Estimated by a model fitted to DFT

Within surrogate HSE06 hybrid DFT, the Ta<sub>W</sub>-Te<sub>S</sub> complex in 2H-tungsten disulfide (#194) is found to have a pairing energy (neutral pair from neutral constituents, isolated defects minus complex) of -0.05 eV.
Within surrogate HSE06 hybrid DFT, the N<sub>C</sub>-Pt<sub>Si</sub> complex in zinc-blende silicon carbide is found to have a pairing energy (E<sub>F</sub> = E<sub>v</sub> + E<sub>g</sub>/2, isolated defects minus complex) of 1.16 eV.
Within estimated HSE06 hybrid DFT, the V<sub>O</sub>-K<sub>i</sub> complex in HZO (#7) (ordered alloy structure) is found to have a pairing energy (V<sub>O</sub> (q = 0) + K<sub>i</sub> (q = +1) ⇌ (V<sub>O</sub>-K<sub>i</sub>) (q = +1), isolated defects minus complex) of 0.59 eV.
Ca on Al's site next to W on Al's site in α-Al2O3 (R-3c) was studied in surrogate HSE06 hybrid DFT, where its pairing energy (Ca<sub>Al</sub> (q = -1) + W<sub>Al</sub> (q = -1) ⇌ (Ca<sub>Al</sub>-W<sub>Al</sub>) (q = -2), isolated defects minus complex) equals -0.19 eV.
Within estimated HSE06 hybrid DFT, Mg on Zr's site next to interstitial Fe in monoclinic ZrO2 (P21/c) is found to have a pairing energy (Mg<sub>Zr</sub> (q = -2) + Fe<sub>i</sub> (q = +3) ⇌ (Mg<sub>Zr</sub>-Fe<sub>i</sub>) (q = +1), isolated defects minus complex) of 2.28 eV.
Al on Hf's site next to S on O's site in HfSiO4 (I41/amd) was studied in ML-HSE06 hybrid DFT, where its pairing energy (Al<sub>Hf</sub> (q = -1) + S<sub>O</sub> (q = +4) ⇌ (Al<sub>Hf</sub>-S<sub>O</sub>) (q = +3), isolated defects minus complex) equals 3.5 eV.
The Nb<sub>Ti</sub>-Ta<sub>Ti</sub> complex in rutile (titanium dioxide) was studied in surrogate HSE06 hybrid DFT, where its pairing energy (E<sub>F</sub> = E<sub>v</sub> + E<sub>g</sub>/2, isolated defects minus complex) equals -0.03 eV.
Within surrogate HSE06 hybrid DFT, the V<sub>Al</sub>-V<sub>Al</sub> complex in wurtzite aluminum nitride (#186) is found to have a pairing energy (V<sub>Al</sub> (q = -2) + V<sub>Al</sub> (q = -1) ⇌ (V<sub>Al</sub>-V<sub>Al</sub>) (q = -3), isolated defects minus complex) of -0.14 eV.
Within surrogate HSE06 hybrid DFT, the Mg<sub>Ge</sub>-Sn<sub>Ge</sub> complex in alpha-quartz germanium dioxide is found to have a pairing energy (neutral pair from neutral constituents, isolated defects minus complex) of 0.54 eV.
Within estimated HSE06 hybrid DFT, the Na<sub>Hf</sub>-Ta<sub>Hf</sub> complex in o-hafnium oxide (#29) is found to have a pairing energy (neutral pair from neutral constituents, isolated defects minus complex) of 4.15 eV.
Sc on Si's site next to interstitial H in alpha-quartz SiO2 (P3221) was studied in ML-HSE06 hybrid DFT, where its pairing energy (Sc<sub>Si</sub> (q = -1) + H<sub>i</sub> (q = -1) ⇌ (Sc<sub>Si</sub>-H<sub>i</sub>) (q = -2), isolated defects minus complex) equals -0.54 eV.
The Zr<sub>Ga</sub>-V<sub>Ga</sub> complex in zinc-blende gallium phosphide was studied in estimated HSE06 hybrid DFT, where its pairing energy (Zr<sub>Ga</sub> (q = +1) + V<sub>Ga</sub> (q = -1) ⇌ (Zr<sub>Ga</sub>-V<sub>Ga</sub>) (q = 0), isolated defects minus complex) equals 0.8 eV.
Within ML-predicted HSE06 hybrid DFT, the Si<sub>In</sub>-Ta<sub>In</sub> complex in zinc-blende indium phosphide is found to have a pairing energy (neutral pair from neutral constituents, isolated defects minus complex) of 0.04 eV.
The Ag<sub>Ga</sub>-Hf<sub>In</sub> complex in IGZO (#10) (ordered alloy structure) was studied in ML-predicted HSE06 hybrid DFT, where its pairing energy (E<sub>F</sub> = E<sub>v</sub> + E<sub>g</sub>/2, isolated defects minus complex) equals 0.76 eV.
Within ML-estimated HSE06 hybrid DFT, the Hf<sub>Zn</sub>-O<sub>Te</sub> complex in zinc telluride (#216) is found to have a pairing energy (E<sub>F</sub> = E<sub>v</sub> + E<sub>g</sub>/2, isolated defects minus complex) of 0.3 eV.
The V<sub>Zn</sub>-C<sub>i</sub> complex in zincite (zinc oxide) was studied in ML-predicted HSE06 hybrid DFT, where its pairing energy (neutral pair from neutral constituents, isolated defects minus complex) equals 5.45 eV.